Output of a DFT surrogate for known or invented materials (not first-principles results).

At the ML-r2SCAN+rVV10 level, Na2SrSnS4 (space group Cc) (temperature: 300) shows an average lattice thermal conductivity κL at room temperature without isotope scattering (Boltzmann transport equation, r2SCAN) of 0.70 W/m-K.

At the ML-r2SCAN meta-GGA level, the (001) surface of Sr2BeO3 (space group C2/c) (from the bulk band edges) shows an ionisation energy of 4.70 eV.

According to ML-r2SCAN meta-GGA, the (1 1 0) face of beryllium iron sulfide (Be15FeS16) (space group I-43m, cubic) has a surface energy σ of 0.74 J m-2.

At the ML-r2SCAN+rVV10 level, 1L PdSe2 supported on Ga(010) shows an unrelaxed W_sep of 2.38 J m-2.